Surrogate-model predictions

When Pt_i carrying total charge 0 in bixbyite In2O3 is calculated with surrogate r2SCAN, the rate-limiting migration barrier is 1.39 eV.
When the nearest-neighbour pair of Ni at an interstitial site and a single Sn atom replacing Hf in hafnon, HfSiO4 is calculated with ML-predicted HSE06 (remark: shallow levels aren't counted), the transition level above valence band (+1/0) is 3.28 eV.
When the 1NN complex of the C_i defect with As substituting for O in beta-Ga2O3 [C2/m] is calculated with ML-HSE06, the complex binding energy, As_O(+4) + C_i(+2) → As_O–C_i(+6) is -1.64 eV.
When a complex of substitutional Mn on the Al site and the V_N defect at nearest-neighbour separation in wurtzite AlN [P63mc] is calculated with ML-predicted HSE06, the binding energy for all-neutral constituents is 3.46 eV.
When Zn on C's site next to a vacancy of C in 4H-SiC is calculated with estimated HSE06, the binding energy (positive if they attract) (Zn_C(0) + v_C(+2) → Zn_C–v_C(+2)) is 2.04 eV.
We ran ML-HSE06 on a complex of a C_O substitution and a F_i interstitial in Hf0.5Zr0.5O2 in hafnia's polar orthorhombic form, with Hf and Zr in alternate (001) planes (remark: shallow levels aren't counted) and found that its (-1/-3) level measured from the valence band maximum is 3.64 eV.
When C on O's site next to interstitial Na in anatase TiO2 is calculated with ML-estimated HSE06, the binding energy (positive if they attract) (C_O(+6) + Na_i(+1) → C_O–Na_i(+7)) is -0.4 eV.
When a nearest-neighbor pair of P at an O site and F replacing an O atom in α-Al2O3 [R-3c] is calculated with estimated HSE06 (remark: shallow levels aren't counted), the E(+3/+2) − E_VBM is 1.62 eV.
We ran ML-estimated HSE06 on Cl on O's site next to In on Zn's site in B4 ZnO and found that its binding energy (Fermi level at mid-gap) is -0.79 eV.
When nitrogen substituting for silicon next to a nitrogen atom at an interstitial site in zinc-blende SiGe (an ordered alloy) is calculated with surrogate HSE06, the reaction energy gain for N_Si(-1) + N_i(-1) → N_Si–N_i(-2) is 0.77 eV.
We ran ML-predicted HSE06 on a complex of a single N atom replacing F and O occupying one F site at nearest-neighbour separation in CaF2 [Fm-3m] and found that its binding energy (positive if they attract) (between neutral defects) is 1.64 eV.
We ran surrogate r2SCAN on Ag migration by the interstitial mechanism in ZrO2 [P42/nmc] (tetragonal, charge 0) and found that its diffusion barrier is 1.38 eV.
When N substituting for Se immediately neighbouring substitutional W on the Zn site in zinc-blende ZnSe [F-43m] is calculated with surrogate HSE06 (remark: shallow levels aren't counted), the +1/0 level relative to the VBM is 1.66 eV.
When an arsenic vacancy beside aluminum substituting for gallium in zinc-blende GaAs is calculated with surrogate HSE06, the binding energy (positive if they attract) (Al_Ga(0) + v_As(-1) → Al_Ga–v_As(-1)) is 0.11 eV.
We ran ML-HSE06 on the O_N-Ta_B pair in h-BN [P63/mmc] and found that its stabilization energy of the pair in O_N(+1) + Ta_B(+2) → O_N–Ta_B(+3) is -1.56 eV.
We ran ML-predicted HSE06 on a single N interstitial next to a single Br atom replacing N in wurtzite GaN and found that its binding energy (positive if they attract) (Fermi level at mid-gap) is -0.08 eV.
We ran estimated HSE06 on a single Na interstitial directly beside one Nb atom in place of a host Si atom in α-quartz SiO2 [P3221] (remark: shallow levels aren't counted) and found that its location of ε(+1/0) above the valence band edge is 4.73 eV.
We ran ML-estimated HSE06 on Se in place of one O atom next to the Ge vacancy in rutile GeO2 (remark: shallow levels aren't counted) and found that its E(0/-1) − E_VBM is 1.97 eV.
We ran ML-HSE06 on P on S's site next to Ti on W's site in 2H-WS2 [P63/mmc] and found that its complex binding energy for total charge -3 is -1.33 eV.
When a nearest-neighbor pair of an extra, interstitial sodium atom and a Sc_Hf substitution in HfO2 [Pca21] is calculated with estimated HSE06, the energy lowering upon pairing, Sc_Hf(-1) + Na_i(+1) → Sc_Hf–Na_i(0) is 0.45 eV.
We ran ML-estimated HSE06 on one Mg atom in place of a host Al atom paired with the Al monovacancy at nearest-neighbour distance in zinc-blende AlAs and found that its binding energy for all-neutral constituents is 0.67 eV.
When the 1NN complex of the Hf-on-Mg substitution with the Li_Mg substitutional defect in periclase (MgO) is calculated with ML-predicted HSE06 (remark: shallow levels aren't counted), the charge transition level (+1/0) below the conduction band minimum is 0.82 eV.
When interstitially diffusing Mn, q = 0 in bixbyite Y2O3 is calculated with estimated HSE06, the rate-limiting migration barrier is 0.77 eV.
We ran estimated r2SCAN on interstitial Cr diffusion in SnO [P4/nmm] (tetragonal, charge +3) and found that its kinetic barrier to long-range diffusion is 0.99 eV.